Learned estimates of DFT results for known or invented materials (not first-principles results)

Task: estimate the ML-r²SCAN result for molybdenum containing dissolved arsenic at 650 kelvin.
Answer: free energy of solute segregation to grain boundaries -1.2 eV

Task: estimate the ML-r²SCAN result for N in Co at 900 K.
Answer: free energy of solute segregation to grain boundaries -0.6 eV

Task: estimate the ML-r²SCAN result for rhodium containing dissolved barium at 850 kelvin.
Answer: free energy of solute segregation to grain boundaries -2.1 eV

Q: What does ML-r²SCAN give for nickel containing dissolved hydrogen at 750 kelvin?
A: The free energy of solute segregation to grain boundaries is -0.3 eV.

Task: estimate the ML-r²SCAN result for nickel containing dissolved tellurium at 650 kelvin.
Answer: free energy of solute segregation to grain boundaries -0.9 eV

Task: estimate the ML-r²SCAN result for Tc in Al at 550 K.
Answer: free energy of solute segregation to grain boundaries -0.3 eV

Q: What does ML-r²SCAN give for iridium containing dissolved technetium at 400 kelvin?
A: The free energy of solute segregation to grain boundaries is -0.1 eV.

Task: estimate the ML-r²SCAN result for Ti in Ir at 550 K.
Answer: free energy of solute segregation to grain boundaries -0.2 eV

Q: What does ML-r²SCAN give for gold containing dissolved selenium at 550 kelvin?
A: The free energy of solute segregation to grain boundaries is -0.5 eV.

Q: What does ML-r²SCAN give for the Bi impurity in HCP Co at T = 800 K?
A: The free energy of solute segregation to grain boundaries is -0.9 eV.

Q: What does ML-r²SCAN give for cobalt containing dissolved zirconium at 550 kelvin?
A: The free energy of solute segregation to grain boundaries is -1.0 eV.

Task: estimate the ML-r²SCAN result for Hf in Pd at 550 K.
Answer: free energy of solute segregation to grain boundaries 0.0 eV

Task: estimate the ML-r²SCAN result for Hg in W at 400 K.
Answer: free energy of solute segregation to grain boundaries -1.8 eV

Task: estimate the ML-r²SCAN result for palladium containing dissolved silicon at 450 kelvin.
Answer: free energy of solute segregation to grain boundaries -1.0 eV

Task: estimate the ML-r²SCAN result for Se in Ni at 450 K.
Answer: free energy of solute segregation to grain boundaries -0.9 eV

Task: estimate the ML-r²SCAN result for rhodium containing dissolved chromium at 500 kelvin.
Answer: free energy of solute segregation to grain boundaries -0.1 eV

Task: estimate the ML-r²SCAN result for silver containing dissolved antimony at 550 kelvin.
Answer: free energy of solute segregation to grain boundaries -0.2 eV

Q: What does ML-r²SCAN give for rhodium containing dissolved bromine at 900 kelvin?
A: The free energy of solute segregation to grain boundaries is -1.3 eV.

Q: What does ML-r²SCAN give for tantalum containing dissolved zirconium at 900 kelvin?
A: The free energy of solute segregation to grain boundaries is -0.5 eV.

Task: estimate the ML-r²SCAN result for the Ge impurity in HCP Co at T = 800 K.
Answer: free energy of solute segregation to grain boundaries -0.3 eV

Task: estimate the ML-r²SCAN result for Nb in Pt at 550 K.
Answer: free energy of solute segregation to grain boundaries -0.1 eV

Q: What does ML-r²SCAN give for copper containing dissolved bismuth at 750 kelvin?
A: The free energy of solute segregation to grain boundaries is -1.0 eV.

Q: What does ML-r²SCAN give for copper containing dissolved iron at 650 kelvin?
A: The free energy of solute segregation to grain boundaries is -0.1 eV.

Q: What does ML-r²SCAN give for the Te impurity in HCP Co at T = 900 K?
A: The free energy of solute segregation to grain boundaries is -0.7 eV.

Task: estimate the ML-r²SCAN result for ruthenium containing dissolved molybdenum at 500 kelvin.
Answer: free energy of solute segregation to grain boundaries -0.2 eV

Task: estimate the ML-r²SCAN result for P in Co at 600 K.
Answer: free energy of solute segregation to grain boundaries -0.9 eV

Q: What does ML-r²SCAN give for iridium containing dissolved beryllium at 550 kelvin?
A: The free energy of solute segregation to grain boundaries is -0.7 eV.

Q: What does ML-r²SCAN give for tantalum containing dissolved nickel at 750 kelvin?
A: The free energy of solute segregation to grain boundaries is -1.3 eV.

Task: estimate the ML-r²SCAN result for nickel containing dissolved titanium at 550 kelvin.
Answer: free energy of solute segregation to grain boundaries -0.4 eV

Q: What does ML-r²SCAN give for the Ru impurity in HCP Co at T = 750 K?
A: The free energy of solute segregation to grain boundaries is -0.2 eV.

Task: estimate the ML-r²SCAN result for nickel containing dissolved phosphorus at 700 kelvin.
Answer: free energy of solute segregation to grain boundaries -1.0 eV

Q: What does ML-r²SCAN give for copper containing dissolved indium at 500 kelvin?
A: The free energy of solute segregation to grain boundaries is -0.6 eV.